Estimated by a model fitted to DFT

We ran ML-HSE06 on the K_Hf-S_O pair in monoclinic HfO2 (remark: shallow levels aren't counted) and found that its energy of the +3/+1 transition above the valence band top is 1.68 eV.
When Nb on Ga moving with a neighbouring V_Ga in charge state -1 in Ga2O3 (β-phase) is calculated with surrogate r2SCAN, the migration barrier is 2.74 eV.
When a single N vacancy in the first coordination shell of Mg on the Ga sublattice in wurtzite GaN in P63mc is calculated with surrogate HSE06 (remark: shallow levels aren't counted), the transition level above valence band (+2/0) is 0.77 eV.
We ran surrogate HSE06 on the nearest-neighbour pair of Mn substituting for Zr and the Ti_Zr substitutional defect in monoclinic ZrO2 and found that its complex binding energy for total charge +2 is 0.17 eV.
When a pair made of substitutional silver and vanadium in an interstitial position in silicon is calculated with estimated HSE06 (remark: shallow levels aren't counted), the transition level above valence band (+2/+1) is 0.13 eV.
When the B_Si substitutional defect in the first coordination shell of Ag occupying one Si site in α-quartz SiO2 in P3221 is calculated with ML-estimated HSE06, the pair binding energy at total charge -4 is -1.73 eV.
We ran surrogate r2SCAN on the -1 state of Si-site N with an adjacent Si vacancy in SiC in P63mc (4H) and found that its kinetic barrier to long-range diffusion is 5.9 eV.
We ran ML-predicted HSE06 on the 1NN complex of an extra H atom between lattice sites with substitutional Sn on the Mg site in MgO in Fm-3m (remark: shallow levels aren't counted) and found that its ε(+3/+1) − E_V is 3.42 eV.
We ran ML-estimated HSE06 on Si on C's site next to interstitial Cl in diamond and found that its complex binding energy with E_F at the valence band's top is 0.32 eV.
We ran ML-HSE06 on the In_Ge-Pd_Ge complex in germanium and found that its binding energy (positive if they attract) (In_Ge(-1) + Pd_Ge(+1) → In_Ge–Pd_Ge(0)) is 0.7 eV.
We ran ML-estimated HSE06 on Be occupying one Al site adjacent to a single P atom replacing Al in sapphire (Al2O3) (remark: shallow levels aren't counted) and found that its ε(+3/+2) − E_V is 0.17 eV.
We ran ML-estimated HSE06 on one W atom in place of a host B atom and an extra Co atom between lattice sites side by side in bulk hexagonal BN and found that its binding energy with pair and constituents neutral is 2.53 eV.
When the Na_Zr-Cu_i pair in Hf0.5Zr0.5O2 in hafnia's polar orthorhombic form, with Hf and Zr in alternate (001) planes is calculated with ML-predicted HSE06 (remark: shallow levels aren't counted), the thermodynamic +1/0 level above the valence band is 1.08 eV.
When an Al_In substitution next to S replacing an O atom in InGaZnO4 in P2/m (an ordered alloy) is calculated with ML-predicted HSE06, the binding energy (positive if they attract) (between neutral defects) is 0.2 eV.
We ran ML-HSE06 on Fe on Al's site next to Si on Al's site in wurtzite AlN in P63mc and found that its binding energy (Fermi level at mid-gap) is 0.1 eV.
When a complex of aluminum substituting for scandium and an extra, interstitial iron atom in bixbyite Sc2O3 is calculated with surrogate HSE06, the energy lowering upon pairing, Al_Sc(0) + Fe_i(+3) → Al_Sc–Fe_i(+3) is 0.71 eV.